compound  space group  case  functional  remark  result
amorphous As90La10 oxide  -  -  ML-r²SCAN  a learned potential made the glass  E_form -1.96 eV atom⁻¹
Ag3PS4(010) (Pmn21)/NaCl(100) (Fm-3m) junction  -  -  ML-r2SCAN+rVV10 with HSE06 band edges  -  valence band offset (Ag3PS4 relative to NaCl) 2.06 eV
amorphous Al52As13Te24Se11 (at.%)  -  -  ML-r2SCAN+rVV10  a learned potential made the glass  mass density (ρ) 4.19 g cm⁻³
radium zirconium carbide RaZr3C2  #10  -  ML-r²SCAN  -  formation energy from the elements -0.43 eV atom⁻¹
lanthanum palladium gallium silicide La2Pd4GaSi3  #99  -  ML-r²SCAN  -  modulus of elasticity in shear 46.9 GPa
N1 Pr3 S3  #62  (100) surface  ML-r²SCAN  4f levels left out  E_vac − E_VBM 5.04 eV
film of YB6(110) (Pm-3m) on Al2O3(01-12) (R-3c)  -  -  ML-r2SCAN+rVV10  this method failed a lab check  work of interfacial separation 1.66 J/m2
Ag1 P2 Se6 Tm1  #163  -  ML-r2SCAN and r2SCAN+rVV10  -  static k value 11.0
magnesium rhodium fluoride MgRhF6  #151  -  ML-r²SCAN  without LO-TO splitting  maximum zone-center phonon frequency (no LO-TO splitting) 633 cm^-1
F5 In2 N1 Ni1  #31  -  ML-r2SCAN+rVV10, without spin-orbit coupling, over all directions  -  CBM effective mass 0.39 m₀
In0.875Al0.0625Ga0.0625As0.9375Sb0.0625/In0.75Ga0.25As on GaSb(001)  -  -  ML-HSE06 with spin–orbit coupling  this method failed a lab check  conduction band offset (In0.75Ga0.25As relative to In0.875Al0.0625Ga0.0625As0.9375Sb0.0625) -0.06 eV
amorphous Si54La38Sc8 oxynitride with 20% N  -  -  ML-HSE  a learned potential made the glass  estimated electronic gap counting tail states 4.54 eV
LaYO3/InGaAs2  -  -  ML-r2SCAN with hybrid band edges  a learned potential made the glass; this method failed a lab check  electron tunneling barrier 2.66 eV
YAgTeS  P3m1  -  ML-r2SCAN+rVV10  -  CBM effective mass 0.98 m₀
Ru3Re/HfSiO4 interface  -  -  ML-r²SCAN  a learned potential made the glass; this method failed a lab check  effective workfunction Φ_eff 4.54 eV
Sc2MoO6  Aea2  -  ML-r²SCAN  -  static k value 29.8
hafnium cobalt rhodium antimonide Hf2CoRhSb2  #6  -  ML-r²SCAN  -  modulus of elasticity in shear 79 GPa
BaSn(PO4)2  C2/m  K on Ba's site  ML-DD-RSH-CAM  further charges may be stable  (0/−1) charge transition level above the VBM 2.38 eV
manganese iron germanide MnFeGe  #156  (11-20) surface  ML-RPBE  -  adsorption energy of CO calculated with the RPBE functional -1.44 eV
As1 In1 Te1 Zn1  #31  temperature: 300 K  ML-r2SCAN+rVV10  -  isotopically pure lattice thermal conductivity 11.0 W/mK
PtNb/ZrO2 interface  -  -  ML-r²SCAN  a learned potential made the glass; this method failed a lab check  effective workfunction Φ_eff 4.16 eV
Be6 Cl4 F12 Si1  #217  temperature: 300 K  ML-r²SCAN  -  isotopically pure lattice thermal conductivity 2.89 W/mK
GaAs0.4375Sb0.5625/In0.75Al0.25P heterojunction, pseudomorphic on InP(001)  -  -  ML-HSE06 with spin–orbit coupling  this method failed a lab check  conduction band offset (In0.75Al0.25P relative to GaAs0.4375Sb0.5625) 0.13 eV
Ba2 In2 Mg1 Mn1 O7  #12  -  ML-r2SCAN+U and HSE06  -  static k value 18.8